Surrogate-model predictions

| formula | method | remark | interfacial work of separation [J m⁻²] |
|---|---|---|---|
| InSb(111)A/CsS(010) junction | ML-estimated r2SCAN+rVV10 | - | 0.4 |
| CuZn(110) deposited on ZnO(11−20) (wurtzite type) | ML-estimated r2SCAN+rVV10 | this method failed a lab check: a work of adhesion's change between two substrates | 1.3 |
| TiSe(10-10)/PtSb(10-10) junction | ML-estimated r2SCAN+rVV10 | - | 0.6 |
| Rh(111) deposited on TiSi2(001) (C49 structure) | ML-estimated r2SCAN+rVV10 | this method has passed no lab check, and failed one on pairs that react | 4.9 |
| Pm-3m NdZn(111) on F-43m InSb(110) | ML-estimated r2SCAN+rVV10 | this method failed a lab check: work of separation | 1.8 |
| P6/mmm ThNi2(0001) on Pnma SnSe(100) | ML-estimated r2SCAN+rVV10 | this method failed a lab check: work of separation | 1.9 |
| Ru(10-10)/Zr3Te(110) junction | ML-estimated r2SCAN+rVV10 | - | 5.2 |
| Pd2Ge(11-21)/CoF2(101) junction | ML-estimated r2SCAN+rVV10 | this method failed a lab check: work of separation | 0.8 |
| Au(100)/Ca2ZnN2(001) junction | ML-estimated r2SCAN+rVV10 | this method failed a lab check: work of separation | 1.1 |
| Pmn21 Ag3PS4(010) on I-42d CuGaSe2(101) | ML-estimated r2SCAN+rVV10 | - | 0.4 |
| I41/amd YSi2(101) on Fm-3m Co2FeAl(110) | ML-estimated r2SCAN+rVV10 | - | 3.3 |
| TiC(100)/RuAl(111) junction | ML-estimated r2SCAN+rVV10 | - | 3.3 |
| Rh(111)/LaTe(100) junction | ML-estimated r2SCAN+rVV10 | - | 2.7 |
| Cr3Si(110)/SrSn(111) junction | ML-estimated r2SCAN+rVV10 | - | 2.3 |
| CuZn(110) on Al-ended V2AlC(0001) (211 MAX structure) | ML-estimated r2SCAN+rVV10 | this method has passed no lab check, and failed one on pairs that react | 2.9 |
| CrO2(100)/orthorhombic BiVO4(010) junction | ML-estimated r2SCAN+rVV10 | this method failed a lab check: work of separation | 1 |
| Ag(100)/Rb2HgO2(101) junction | ML-estimated r2SCAN+rVV10 | this method failed a lab check: work of separation | 0.5 |
| AlInP2(001) [zincblende (100)]/PdP2O6(010) junction | ML-estimated r2SCAN+rVV10 | - | 0.7 |
| P4mm BaTiO3(210) on I-42d CuGaTe2(110) | ML-estimated r2SCAN+rVV10 | - | 0.8 |
| NbRh3(100)/Sc2S3(001) junction | ML-estimated r2SCAN+rVV10 | this method failed a lab check: work of separation | 1.9 |
| Sb2Te3(0001)/RuP2(001) junction | ML-estimated r2SCAN+rVV10 | - | 1 |
| I4/mmm TiH2(101) on Pm-3m CuAu3(110) | ML-estimated r2SCAN+rVV10 | - | 2 |
| Zr(0001)/W5Si3(101) junction | ML-estimated r2SCAN+rVV10 | - | 4.4 |
| PdSe2(001)/YCuS2(100) junction | ML-estimated r2SCAN+rVV10 | - | 0.4 |